Machine-learning estimates, not calculations

Within ML-predicted HSE06, F substituting for S next to Cl substituting for S (F_S–Cl_S) in 2H-molybdenum disulphide (space group #194) (remark: shallow levels aren't counted) is found to have a (0/+1) CTL above the VBM of 0.62 eV.